Surrogate-model predictions for known or invented materials (not simulated directly):

[ML-r2SCAN with HSE06's shift] melt-quenched amorphous Ge₀.₀₅Sb₀.₅₁S₀.₄₄ (remark: a learned potential made the glass; this method failed a lab check): estimated Tauc bandgap Eg = 0.78 eV
[ML-r2SCAN with HSE06's shift] amorphous Si79Ba21 oxynitride with 58% N (remark: a learned potential made the glass; this method failed a lab check): estimated Tauc bandgap Eg = 4.54 eV
[ML-r2SCAN with HSE06's shift] melt-quenched amorphous Ge₀.₀₉Si₀.₁₉Se₀.₅₄S₀.₁₈ (remark: a learned potential made the glass; this method failed a lab check): estimated Tauc bandgap Eg = 1.99 eV
[ML-r2SCAN with HSE06's shift] melt-quenched amorphous Zr₀.₁Si₀.₂₉S₀.₆₁ (remark: a learned potential made the glass; this method failed a lab check): estimated Tauc bandgap Eg = 2.39 eV